{"formula": "NaScSi", "sg": "P4/nmm", "xc": "ML-DFT-r2SCAN", "hole effective mass mh* [m_0]": 1.37}
{"formula": "LiPuClF4", "sg": "C2/m", "xc": "ML-DFT-r2SCAN", "hole effective mass mh* [m_0]": 7.1}
{"formula": "BiMg2SbO6", "sg": "Pnma", "xc": "ML-DFT-r2SCAN", "hole effective mass mh* [m_0]": 2.91}
{"formula": "La2Gd4PuO12", "sg": "I2_13", "xc": "ML-r2SCAN+U+rVV10", "hole effective mass mh* [m_0]": 9.4}
{"formula": "LiHf2InC3N8", "sg": "Pc", "xc": "ML-DFT-r2SCAN", "hole effective mass mh* [m_0]": 1.83}
{"formula": "La(IO3)3", "sg": "P21/c", "xc": "ML-DFT-r2SCAN", "hole effective mass mh* [m_0]": 6.0}
{"formula": "Na3GdMn3O3(AsO4)3", "sg": "P6_3/m", "xc": "ML-r2SCAN+U", "hole effective mass mh* [m_0]": 4.5}
{"formula": "Sc3Al2B3O12", "sg": "P222_1", "xc": "ML-r2SCAN, averaged at 300 K, over all directions", "direction-averaged hole mass [m_0]": 7.4}
{"formula": "C14H12Cl2Cu2N6", "sg": "C2/c", "xc": "ML-r2SCAN+rVV10", "hole effective mass mh* [m_0]": 17.6}
{"formula": "C6H4Br2CuN2", "sg": "P21/c", "xc": "ML-r2SCAN+rVV10", "hole effective mass mh* [m_0]": 7.4}
{"formula": "Li3TeF", "sg": "Pm-3m", "xc": "ML-DFT-r2SCAN", "hole effective mass mh* [m_0]": 0.60}
{"formula": "Na(H2TeO4)3(HTeO4)", "sg": "P1", "xc": "ML-r2SCAN+rVV10", "hole effective mass mh* [m_0]": 7.8}
{"formula": "Ba3GeTe4", "sg": "Pmm2", "xc": "ML-r2SCAN+rVV10", "hole effective mass mh* [m_0]": 1.14}
{"formula": "CaGeAs2", "sg": "I-42d", "xc": "ML-HSE06 with spin-orbit coupling where it matters, averaged at 300 K, over all directions", "average hole effective mass (HSE06) [m_0]": 0.274}
{"formula": "Ag6MnF8", "sg": "P-31m", "xc": "ML-DFT-r2SCAN", "hole effective mass mh* [m_0]": 5.0}
{"formula": "Nd3Si2O8Cl", "sg": "Pnma", "xc": "ML-DFT-r2SCAN", "hole effective mass mh* [m_0]": 3.7}
{"formula": "Sr5SiBr12Cl2", "sg": "R3c", "xc": "ML-r2SCAN+rVV10", "hole effective mass mh* [m_0]": 4.2}
{"formula": "Cs3Sn2PaO6", "sg": "P-3m1", "xc": "ML-DFT-r2SCAN", "hole effective mass mh* [m_0]": 1.24}
{"formula": "NdMgReMoPb2O11", "sg": "P2_1/c", "xc": "ML-DFT-r2SCAN", "hole effective mass mh* [m_0]": 3.3}
{"formula": "Ti(SO4)(OH)2", "sg": "Pnma", "xc": "ML-DFT-r2SCAN", "hole effective mass mh* [m_0]": 4.2}
{"formula": "SrEu(CN2)Cl2", "sg": "Cm", "xc": "ML-DFT-r2SCAN", "hole effective mass mh* [m_0]": 38}
{"formula": "Ge(SO3)2", "sg": "R3", "xc": "ML-r2SCAN+rVV10", "hole effective mass mh* [m_0]": 5.3}
{"formula": "C8H9IO2", "sg": "Cmc2_1", "xc": "ML-r2SCAN+rVV10", "hole effective mass mh* [m_0]": 5.4}
{"formula": "C14H14Cu2I2Al4", "sg": "P-1", "xc": "ML-r2SCAN+rVV10", "hole effective mass mh* [m_0]": 5.1}